Estimates, from a fitted model

For each compound: ML-estimated fundamental band gap [eV]; ML-estimated total thermal conductivity [W/(m K)]
Br2S4: 2.46, 1.96
CuIn0.8Ga0.2Se2: 1.10, 3.35
K2La2Ge5Pb4S18: 2.23, 0.62
La2As0.33Bi0.2Sb0.8Se5: 1.15, 0.55
Cu2Sn0.71Si0.29S3: 1.33, 1.78
Zr4.8C1.2BI12: 1.08, 0.91
HgAl4Sb4S (R3m): 1.20, 2.74
Sc3GeAg3Se8: 1.20, 0.70
Si0.92In0.08: 0.85, 17.1
AlBaO2 (aluminum barium oxide): 4.05, 5.6
Ta6Sb3AsO25: 3.96, 3.70
RbLaZnS3 (Cmcm): 3.44, 1.18
Sr3NdRhO6 (strontium neodymium rhodium oxide): 2.39, 1.55
Ba4ClO6I: 3.65, 1.04
Sr2PdN2 (I4/mmm): 0.85, 3.87
Lu1.9Ho0.1O3: 5.63, 7.4
CuO2Si: 3.36, 4.33
Ga3Te2.02Se0.98: 1.61, 6.1
Ge0.98Si0.02O2: 4.87, 21.5
Li2NiSi3S8: 2.39, 2.02
BaCu2Ge0.12Sn0.88Se4: 1.61, 0.76
K2Ag0.9Au0.1I3 (potassium silver gold iodide): 3.43, 0.373
Na2Zr1.2Ti4.8O13 (sodium zirconium titanium oxide) (C2/m): 3.42, 2.22
RbSbWO6 (Fd-3m): 3.35, 2.64